Surrogate-model predictions

Formula	Symmetry	Case	Method	Remark	Result
B1 magnesium oxide	-	Zr_{Mg}–Clᵢ	ML-estimated HSE06	-	binding energy (positive if they attract) (Fermi level at the conduction band's bottom) 0.75 eV
zinc-blende gallium phosphide	F4̄3m, #216	Be_{Ga}–v_{Ga}	ML-predicted HSE06	-	binding energy (positive if they attract) (Be_Ga(-1) + v_Ga(-2) → Be_Ga–v_Ga(-3)) -0.42 eV
alpha-alumina	R3̄c, #167	Be_{Al}–Si_{Al}	estimated HSE06	shallow levels aren't counted	transition level above valence band (0/-2) 7.36 eV
cubic scandium oxide	-	Ga_{Sc}–Lu_{Sc}	estimated HSE06	shallow levels aren't counted	transition level above valence band (0/-2) 5.27 eV
silicon-I	-	Ag_{Si}–Al_{Si}	ML-HSE06	-	binding energy (positive if they attract) (Ag_Si(+1) + Al_Si(-1) → Ag_Si–Al_Si(0)) 1.21 eV
hexagonal lanthanum oxide	P3̄m1, #164	Be_{La}–Y_{La}	estimated HSE06	-	binding energy (positive if they attract) (Be_La(+1) + Y_La(0) → Be_La–Y_La(+1)) 0.27 eV
cubic yttrium oxide	Ia3̄, #206	W_{Y}–Fᵢ	surrogate HSE06	-	binding energy (positive if they attract) (W_Y(-1) + F_i(-1) → W_Y–F_i(-2)) 0.03 eV
monoclinic hafnium oxide	P2₁/c, #14	C_{O}–W_{Hf}	ML-estimated HSE06	-	binding energy (positive if they attract) (C_O(-1) + W_Hf(+1) → C_O–W_Hf(0)) 2.81 eV
diamond-cubic germanium	Fd3̄m, #227	Se_{Ge}–Geᵢ	ML-predicted HSE06	-	binding energy (positive if they attract) (Se_Ge(+2) + Ge_i(0) → Se_Ge–Ge_i(+2)) 0.58 eV
beta-silicon nitride	-	Li_{Si}–Mg_{Si}	ML-HSE06	shallow levels aren't counted	transition level above valence band (-4/-5) 3.66 eV
wurtzite GaN	P63mc	P on N's site next to interstitial vanadium (V, which isn't a vacancy)	ML-HSE06	-	binding energy (positive if they attract) (P_N(0) + vanadium_i(0) → P_N–vanadium_i(0)) 0.41 eV
alpha-quartz germanium dioxide	P3₁21, #152	Al_{Ge}–Ti_{Ge}	surrogate HSE06	shallow levels aren't counted	transition level above valence band (+1/0) 0.64 eV